Within ML-r2SCAN meta-GGA, tetragonal Ga1 Pt4 Zn3 (space group I4/mmm, #139) is found to have a K/μ of 2.72.

Within ML-r2SCAN+rVV10, Mn2Te3S (space group P-3m1) is found to have a K/μ of 2.13.

Within ML-r2SCAN meta-GGA, Tb3Au3Ga8 (space group Immm) is found to have a K/μ of 2.15.

Within ML-r2SCAN meta-GGA, tetragonal Ag6 Au1 Sb1 (space group P4/mmm, #123) is found to have a K/μ of 4.48.

Within ML-r2SCAN meta-GGA, trigonal Ag1 Al2 Au2 Zn1 (space group P$\bar{3}$m1, #164) is found to have a K/μ of 4.14.

Within ML-r2SCAN+rVV10, orthorhombic Au1 Ba1 La1 S3 (space group Cmcm, #63) is found to have a K/μ of 2.33.

Sr8Y3Al6Te2S24 (space group P2/c) was studied in ML-r2SCAN+rVV10, where its K/μ equals 1.96.

Within ML-r2SCAN meta-GGA, trigonal In1 Mo1 Ta1 Ti1 (space group P3, #143) is found to have a K/μ of 2.38.

rhombohedral Fe1 Ni1 O2 (space group R$\bar{3}$m, #166) was studied in ML-r2SCAN+U, where its K/μ equals 2.38.

tetragonal Fe9 Ge1 Mo6 Rh1 (space group I4/mmm, #139) was studied in ML-r2SCAN meta-GGA, where its K/μ equals 2.59.

Within ML-r2SCAN meta-GGA, monoclinic Co1 Pt4 Rh1 (space group P2/m, #10) is found to have a K/μ of 2.54.

Within ML-r2SCAN meta-GGA, Dy5S7 (space group C2/m) is found to have a K/μ of 2.01.